At the ML model of a learned potential level, amorphous Mg37Si37Y17Al9 oxide shows a density of 3.20 g/cm³.

At the ML model of a learned potential level, a-Ti-Sc-Si-O (cation ratio Ti:Sc:Si = 57:22:21) shows a density of 3.74 g/cm³.

At the ML model of a learned potential level, a-Si24.3Ta6.9Y3.5O53.5N11.8 shows a density of 3.79 g/cm³.

According to an ML model of a learned potential, amorphous gallium-germanium-arsenic-selenium-sulfur (11 at.% Ga, 4 at.% Ge, 32 at.% As, 11 at.% Se and 42 at.% S) has a density of 3.55 g/cm³.

At the ML model of a learned potential level, a-Si21.5Al14.9O59.7N3.8 shows a density of 2.48 g/cm³.

According to an ML model of a learned potential, amorphous Sc81Sb19 oxynitride with 16% N has a density of 4.20 g/cm³.

According to an ML model of a learned potential, amorphous arsenic-antimony-sulfur (34 at.% As, 7 at.% Sb and 59 at.% S) has a density of 3.17 g/cm³.

At the ML model of a learned potential level, a-Al21.4Si16.8O54.4N7.4 shows a density of 2.68 g/cm³.

At the ML model of a learned potential level, amorphous arsenic-antimony-selenium (8 at.% As, 24 at.% Sb and 68 at.% Se) shows a density of 4.91 g/cm³.

At the ML model of a learned potential level, amorphous germanium-silicon-antimony-selenium (37 at.% Ge, 13 at.% Si, 14 at.% Sb and 36 at.% Se) shows a density of 4.49 g/cm³.

According to an ML model of a learned potential, amorphous germanium-antimony-tellurium-selenium (15 at.% Ge, 19 at.% Sb, 58 at.% Te and 8 at.% Se) has a density of 5.59 g/cm³.

According to an ML model of a learned potential, a-Si25.1Sr9.4Al4.7O48.6N12.1 has a density of 3.08 g/cm³.

According to an ML model of a learned potential, a-Si-Y-Ti-O (cation ratio Si:Y:Ti = 58:21:21) has a density of 3.14 g/cm³.

At the ML model of a learned potential level, a-Si-Sr-O (cation ratio Si:Sr = 57:43) shows a density of 3.36 g/cm³.

At the ML model of a learned potential level, amorphous germanium-antimony-selenium-sulfur (18 at.% Ge, 7 at.% Sb, 4 at.% Se and 71 at.% S) shows a density of 2.70 g/cm³.

At the ML model of a learned potential level, amorphous Ta51Ga49 oxynitride with 34% N shows a density of 6.09 g/cm³.

At the ML model of a learned potential level, amorphous Si71Y29 oxynitride with 5% N shows a density of 3.14 g/cm³.

At the ML model of a learned potential level, a-Si28Mg9.8O54.7N7.5 shows a density of 2.50 g/cm³.

At the ML model of a learned potential level, a-Si24.8La12.8O50N12.5 shows a density of 4.04 g/cm³.

According to an ML model of a learned potential, a-Sr-Y-Ge-Ta-O (cation ratio Sr:Y:Ge:Ta = 41:24:18:17) has a density of 5.11 g/cm³.

At the ML model of a learned potential level, a-Ge-Al-Y-O (cation ratio Ge:Al:Y = 53:26:21) shows a density of 3.83 g/cm³.

At the ML model of a learned potential level, a-Si30.1Ti4.5O57.5N7.8 shows a density of 2.41 g/cm³.

According to an ML model of a learned potential, a-Ta-Ga-Sr-O (cation ratio Ta:Ga:Sr = 58:35:7) has a density of 5.91 g/cm³.

According to an ML model of a learned potential, a-(Al0.63Sc0.21La0.16)2O3 has a density of 3.84 g/cm³.